Machine-learning estimates for materials that may not exist (not first-principles results).

SrI4Al5 in P4/mmm by ML-r2SCAN => stiffness coefficient c12 22 GPa
Sc4HfPt5 in P4/mmm by ML-r2SCAN => stiffness coefficient c12 130 GPa